These calculated values have been blurred a little, so none is exact.

At the approximate r2SCAN+rVV10 with HSE06 band edges level, the valence band offset of WSi<sub>2</sub>N<sub>4</sub> with respect to CaI<sub>2</sub> for a CaI<sub>2</sub>/WSi<sub>2</sub>N<sub>4</sub> heterobilayer (remark: this method failed a lab check: barrier for holes) is 1.84 eV.
For reference, the approximate r2SCAN+rVV10 with HSE06 band edges valence band offset of WSi<sub>2</sub>N<sub>4</sub> with respect to BiOI for a BiOI/WSi<sub>2</sub>N<sub>4</sub> heterobilayer (remark: this method failed a lab check: barrier for holes) is 0.74 eV.
Within approximate r2SCAN+rVV10 with HSE06 band edges, the valence band offset of arsenene with respect to LaOCl for a LaOCl/arsenene heterobilayer (remark: this method failed a lab check: barrier for holes) comes to about 2.46 eV.
With the approximate r2SCAN+rVV10 with HSE06 band edges functional, the valence band offset of MoTe<sub>2</sub> with respect to WTe<sub>2</sub> for a WTe<sub>2</sub>/MoTe<sub>2</sub> heterobilayer (remark: this method failed a lab check: barrier for holes) works out to -0.2 eV.
In the case of an InSe/GeBi<sub>2</sub>Te<sub>4</sub> heterobilayer (remark: this method failed a lab check: barrier for holes), the valence band offset of GeBi<sub>2</sub>Te<sub>4</sub> with respect to InSe from approximate r2SCAN+rVV10 with HSE06 band edges is 1.1 eV.
Entry for a ZrSeS/ZrSSe heterobilayer (remark: this method failed a lab check: barrier for holes): approximate r2SCAN+rVV10 with HSE06 band edges valence band offset of ZrSSe with respect to ZrSeS = -0.5 eV.
With approximate r2SCAN+rVV10 with HSE06 band edges, the valence band offset of PtSe<sub>2</sub> with respect to Bi<sub>2</sub>Se<sub>3</sub> for Bi2Se3 on PtSe2 (remark: this method failed a lab check: barrier for holes) is 0.29 eV.
Question: For a LaOCl/MoSe<sub>2</sub> heterobilayer (remark: this method failed a lab check: barrier for holes), what is the valence band offset of MoSe<sub>2</sub> with respect to LaOCl in approximate r2SCAN+rVV10 with HSE06 band edges? Answer: 2.5 eV.
Approximate r2SCAN+rVV10 with HSE06 band edges predicts the valence band offset of HfS<sub>2</sub> with respect to HfNI for a HfNI/HfS<sub>2</sub> heterobilayer (remark: this method failed a lab check: barrier for holes) to be -1.8 eV.
Note that the approximate r2SCAN+rVV10 with HSE06 band edges valence band offset of ZrSeS with respect to PbBi<sub>2</sub>Te<sub>4</sub> for PbBi2Te4 on ZrSeS (remark: this method failed a lab check: barrier for holes) is about -0.4 eV.
The approximate r2SCAN+rVV10 with HSE06 band edges data give the valence band offset of PdSe<sub>2</sub> with respect to SnS for a SnS/PdSe<sub>2</sub> heterobilayer (remark: this method failed a lab check: barrier for holes) as -1.1 eV.
